# Approximate values from a learned model for known or invented materials

At the ML-r2SCAN meta-GGA level, scheelite-type RbReO4 (remark: without LO-TO splitting) shows a highest phonon wavenumber at q = 0 (without LO–TO splitting) of 992 cm-1.
According to ML-HSE06 + spin-orbit coupling, Cd0.1875Mg0.8125S/Al0.125Ga0.875As on In0.6875Ga0.3125P(001) (remark: this method failed a lab check) has a valence-band edge of the first layer above that of the second layer of -2.17 eV.
At the ML-r2SCAN+rVV10 with HSE06 band edges level, P63/mmc BaNiO3(10-10) on P-4m2 InGaSb2(100) [zincblende (110)] shows a valence-band edge of the film above that of the substrate of -2.35 eV.
According to ML-r2SCAN+rVV10, CoSi2(110)/monolayer BiOI has an unrelaxed W_sep of 0.32 J/m^2.
At the ML-r2SCAN meta-GGA level, ZnSbAsO6 [P-31c, No. 163] (remark: without LO-TO splitting) shows a highest phonon wavenumber at q = 0 (without LO–TO splitting) of 729 cm-1.
At the ML model of a learned potential level, amorphous Co11Ge19Te64Se6 (at.%) shows a mass density (ρ) of 5.19 g cm⁻³.
At the ML-r2SCAN meta-GGA level, Mn6Al9Fe12Sn [I4/mmm, No. 139] shows a bulk modulus B of 117 GPa.
According to ML-r2SCAN meta-GGA, Ag2MgGeS4 [Pmn21, No. 31] has an average linear thermal expansion coefficient at 300 K of 7.2 ppm/K.
At the ML model of the study of a defect (r2SCAN, against HSE06's band edges, with one trapped carrier's self-interaction removed) level, Ti on Nb's site in CaNbO4 [P-1] (remark: further charges may be stable) shows a formation energy of the defect with the Fermi level at mid-gap, under growth conditions that favour it of -0.67 eV.
At the ML-r2SCAN+rVV10 with HSE06 band edges level, Ir(111) on BaSO4(001) shows a Schottky barrier to the conduction band of 4.75 eV.
According to an ML model of a dielectric-dependent hybrid + spin-orbit coupling, β-Al0.5In0.5GaO3/β-AlIn0.5Ga0.5O3 on β-Al0.5In0.5GaO3(010) (remark: this method failed a lab check) has a conduction-band edge of the second layer above that of the first layer of 0.14 eV.
At the ML-r2SCAN+rVV10 with HSE06 band edges level, CuAu(101) on GeO2(100) (rutile structure) shows a Schottky barrier to the conduction band of -0.24 eV.
At the ML-r2SCAN+rVV10 level, V(110) on TiSi(210) (remark: this method failed a lab check) shows a work of interfacial separation per unit area of 4.14 J/m^2.
At the ML-G0W0 with spin-orbit coupling level, Zn5Cd4Te4Se5 [I-42d, No. 122] shows a predicted E_gap of 1.82 eV.
According to ML-r2SCAN meta-GGA, the (001) surface plane of La12Al20O47Te [P1, No. 1] has a surface energy per unit area of 1.28 J/m^2.
At the ML-r2SCAN+rVV10 level, Rb4SiGe7S16 [P42/m] shows a predicted E_gap of 2.43 eV.
At the ML-HSE06 hybrid DFT level, NiIW2O8 [P2/c, No. 13] shows a predicted E_gap of 1.38 eV.
At the ML-r2SCAN with HSE06's shift level, amorphous Ta2O5–ZrO2–La2O3 (28.7 mol% Ta2O5, 52.9 mol% ZrO2, 18.4 mol% La2O3) (remark: a learned potential made the glass; this method failed a lab check) shows a predicted optical band gap (Tauc) of 4.97 eV.
According to ML-r2SCAN meta-GGA, Ba2CeNpO6 [Cmc21, No. 36] has a formation enthalpy of -3.41 eV per atom.
According to ML-r2SCAN meta-GGA, a neutral Lu vacancy in LuMg3AuO6 [P1, No. 1] (Lu-rich) has a formation enthalpy of 12.83 eV.
At the ML-HSE06 hybrid DFT level, Rb2AmTa5O15 [P4/mbm, No. 127] shows a predicted E_gap of 3.05 eV.
At the ML-HSE06 + spin-orbit coupling level, Al0.1875Ga0.8125N/In0.375Al0.5Ga0.125N on Al0.6875Ga0.3125N(0001) (remark: this method failed a lab check) shows a valence-band edge of the first layer above that of the second layer of -0.33 eV.
At the ML-r2SCAN meta-GGA level, Ti2MnCoIr2Zn2 [P-4m2, No. 115] shows a Drude plasma energy ħΩ_p of 2.80 eV.
According to ML-r2SCAN with HSE06 band edges, H in an interstitial position in Cs2C2O4 [P21/c, No. 14] (in the growth that favours it most) (remark: further charges may be stable) has a formation energy with the Fermi level at midgap of 1.75 eV.
At the ML-r2SCAN meta-GGA level, the (133) surface plane of Na2Bi4O7 [C2/c, No. 15] shows a surface energy per unit area of 0.26 J/m^2.
According to an ML model of a learned potential, amorphous SiO2–Al2O3–Y2O3 (75.8 mol% SiO2, 12.4 mol% Al2O3, 11.8 mol% Y2O3) has a mass density (ρ) of 2.87 g cm⁻³.
At the ML-r2SCAN meta-GGA level, TiIr4Al3 [I4/mmm] shows an elastic shear modulus of 124 GPa.
At the ML-r2SCAN meta-GGA level, one nickel and one vanadium atom with their lattice sites swapped in VNi3 [I4/mmm, No. 139] (charge: 0) shows an energy cost of swapping two nearby atoms of 1.32 eV.
According to ML-HSE06 hybrid DFT, the (11-1) surface of BaMoO4 [P21/c] (from the bulk band edges) has an IP of 8.24 eV.
According to ML-r2SCAN meta-GGA, the (10-1) surface plane of SrCa4(PO4)3F [P21/m, No. 11] has an IP of 5.92 eV.
According to ML-r2SCAN meta-GGA, IrPdPt6 [P4/mmm, No. 123] has an intrinsic resistivity at 300 K of 17.1 μΩ·cm.
According to ML-HSE06 hybrid DFT, Ti2Al2MoO9 [Fd-3m, No. 227] has a predicted E_gap of 1.76 eV.